README: all listed values are machine-learned estimates of what the stated method would give and should not be cited as calculations or measurements. Some random noise has been added.

Going by ML-predicted r2SCAN+rVV10, the work of separation (relaxed separated slabs minus the joined interface, per unit area, with the impurity on its preferred side) for the Au(111)-on-Co-ended CoSi(111) (FeSi structure) interface carrying O at 12.1 atoms per nm² (remark: this method has passed no lab check, and failed one on pairs that react) should be about 0.5 J/m2.
Using ML-predicted HSE06, we find that the pair binding strength (energy by which the neutral pair lies below its separate neutral constituents) for one C atom in place of a host Zn atom paired with a vacant Te site at nearest-neighbour distance in zinc-blende ZnTe is about 1.1 eV.
At the ML-predicted HSE06 level, the interstitial-to-cluster binding energy for Mn at an interstitial site attached to a monovacancy with four Si substituted in its first shell in Ge (Fd-3m) (remark: all defects neutral) is about 4.2 eV.
ML-predicted r2SCAN puts the interfacial dopant segregation energy for Te occupying one Si site at the buried interface of Ta2Co-covered Si(001) (remark: an idealized interface) at -1.84 eV.
In the case of a defect pair in SiGe with substitutional Ru on the Ge site next to substitutional W on the Ge site, the binding energy (separated minus paired, all defects neutral) from ML-predicted HSE06 is 0.36 eV.
Using ML-predicted r2SCAN, we find that the segregation energy (negative when the best interface site is more stable than a site inside the semiconductor) for the W interstitial at the interface that Ge(001) forms with Al (fcc) (remark: an idealized interface) is -4.80 eV.
